ML estimates for materials that may not exist (not first-principles results).

ML-r²SCAN predicts that the (10-12) surface of Ga2BAsS2 (space group P3m1) has a surface energy per unit area of 0.77 J/m2.
ML-r²SCAN gives the (100) face of tetragonal Pt4Ge (space group P4/nbm, #125) a surface energy per unit area of 1.58 J/m2.
ML-r2SCAN+rVV10 gives the (010) face of orthorhombic BiCu2SbSe4 (space group Pmn21, #31) a surface energy per unit area of 0.30 J/m2.
ML-r²SCAN gives the (201) face of tetragonal Fe2NiCu (space group P4/mmm, #123) a surface energy per unit area of 2.22 J/m2.
ML-r²SCAN predicts that the (10-12) surface of Ca2Si4Ni19Ge7 (space group P-3m1) has a surface energy per unit area of 1.50 J/m2.
ML-r²SCAN gives the (110) face of cubic Ba3SrO4 (space group Ia-3d, #230) a surface energy per unit area of 0.56 J/m2.
ML-r²SCAN gives the (311) face of orthorhombic WRu2 (space group Cmcm, #63) a surface energy per unit area of 2.84 J/m2.
ML-r²SCAN gives the (100) face of tetragonal Sr5Ca5Sb6 (space group I422, #97) a surface energy per unit area of 0.61 J/m2.
ML-r²SCAN gives the (10-1) face of triclinic Ba2AgOsPt3O12 (space group P-1, #2) a surface energy per unit area of 0.80 J/m2.
ML-r2SCAN+rVV10 gives the (11-22) face of trigonal cadmium hexacyanoruthenate(II) (space group P-31m, #162) a surface energy per unit area of 0.63 J/m2.
ML-r²SCAN predicts that the (100) face of tetragonal VMnCoIr5 (space group P4/mmm, #123) has a surface energy per unit area of 2.81 J/m2.
ML-r²SCAN gives the (120) face of orthorhombic Cs6K4Ta5Ag5S20 (space group Pmn21, #31) a surface energy per unit area of 0.18 J/m2.